Rough figures, taken from calculations and perturbed at random

Q: What does approximate HSE06 give for the In_Hf substitutional defect and one N atom in place of a host O atom side by side in m-HfO2?
A: The binding energy (attraction positive) for In_Hf(-1) + N_O(+4) → In_Hf–N_O(+3) is 1.33 eV.